Surrogate-model predictions

- Sr2Sn(101) (Pnma) with a MgB9N(10-11) (R-3m) overlayer: estimated r2SCAN+rVV10 work of separation (WoS) 2.21 J/m^2
- HoMg(100) (Pm-3m) with a V6Si5(010) (Ibam) overlayer: estimated r2SCAN+rVV10 work of separation (WoS) 3.2 J/m^2
- BaI2(101) (Pnma) with a ZrO2(100) (P42/nmc) overlayer: estimated r2SCAN+rVV10 work of separation (WoS) 0.65 J/m^2
- Rb2O(111) (Fm-3m) with a BaMg2Sb2(0001) (P-3m1) overlayer: estimated r2SCAN+rVV10 work of separation (WoS) 1.36 J/m^2
- CoGa(110) (Pm-3m) with a LaPd3(100) (Pm-3m) overlayer: estimated r2SCAN+rVV10 work of separation (WoS) 3.2 J/m^2
- P63/mmc WSe2(0001) on C2/c GdNbO4(110): estimated r2SCAN+rVV10 work of separation (WoS) 0.29 J/m^2
- Cmcm LaRh(111) on Pm-3m HfRu(110): estimated r2SCAN+rVV10 work of separation (WoS) 3.32 J/m^2
- P-3m1 MgBe2N2(10-11) on I4/mcm TlInTe2(110): estimated r2SCAN+rVV10 work of separation (WoS) 0.38 J/m^2
- YGe(010) (Cmcm) with a W(110) (Im-3m) overlayer: estimated r2SCAN+rVV10 work of separation (WoS) 3.57 J/m^2
- Pm-3m ZrRu(110) on Fm-3m Pb(111): estimated r2SCAN+rVV10 work of separation (WoS) 2.29 J/m^2
- MoO2(100) (P42/mnm) with a TaSe3(001) (P21/m) overlayer: estimated r2SCAN+rVV10 work of separation (WoS) 0.32 J/m^2
- Cu2ZnSnSe4(100) (I-4) with a CoB(110) (Pnma) overlayer: estimated r2SCAN+rVV10 (remark: this method failed a lab check: work of separation) work of separation (WoS) 1.99 J/m^2